About these data: all values are estimated by a machine-learned model of the named method and are neither calculated nor measured. Some random noise has been added.

Here the best-site segregation energy for C on the Si sublattice at the Si(111) face beneath a layer of Er (hcp) (remark: an idealized interface) is given by surrogate r2SCAN as -1.1 eV.
Modelling Mo at an interstitial site held at the vacancy-centred MgV cluster in Si (Fd-3m) (remark: all defects neutral) with surrogate HSE06, one finds that the stepwise interstitial binding energy is 2.6 eV.
For the work of separation (relaxed, with the impurity staying on whichever surface gives the lower energy) of an interface holding C at 0.36 monolayer coverage between TiN(001) and Ti-ended TiB2(0001) (aluminium diboride structure) (remark: this method has passed no lab check, and failed one on pairs that react), surrogate r2SCAN+rVV10 yields 1.61 J/m2.
Next is the Ir(001)/IrO2(101) (rutile structure) junction incorporating a sheet density of 1.3e15 S atoms per cm² (remark: this method has passed no lab check, and failed one on pairs that react), where surrogate r2SCAN+rVV10 puts the interfacial work of separation (both surfaces relaxed, impurity retained by the one that binds it more strongly) at about 0.96 J/m².
If you need the work of separation (relaxed separated slabs minus the joined interface, per unit area, with the impurity on its preferred side) for Al(001) in contact with TiO2(110) (rutile structure) across an interface containing a sheet density of 1.4e15 Cr atoms per cm² (remark: this method failed a lab check: a work of adhesion's change between two substrates), surrogate r2SCAN+rVV10 gives 2.25 J/m2.
Going by surrogate r2SCAN+rVV10, the relaxed adhesion energy (work per area to split the interface, minimized over which surface keeps the impurity) for a layer of W(110) on a substrate of polar orthorhombic hafnia-type HfO2(110) with N impurities at 6.8e14 cm⁻² sandwiched between them (remark: this method failed a lab check: a work of adhesion's change between two substrates) should be 1.9 J/m².
Based on surrogate r2SCAN, the dopant segregation energy (positive if the dopant prefers the semiconductor interior to every interface site) for an interface between W and Si(111) containing S occupying one Si site (remark: an idealized interface) is estimated at about -2.0 eV.
Here the interfacial dopant segregation energy for the Sb-on-Si substitution at the interface of Sb (arsenic type) on Si(111) (remark: an idealized interface) is given by surrogate r2SCAN as about -1.1 eV.
The surrogate HSE06 data give the neutral-pair binding energy (positive when the pair is more stable than its separate neutral parts) for SiGe, ordered as zinc blende (the real alloy is random) with one Au atom in place of a host Ge atom sitting right next to Cr occupying one Ge site as 0.7 eV.
The interface segregation energy (lowest-energy interface site minus semiconductor bulk site) obtained with surrogate r2SCAN for Au at an interstitial site at the buried interface of amorphous Sn0.6Zn0.4O1.6-covered Si(001) (remark: an idealized interface; a learned potential made the glass) is -1.91 eV.
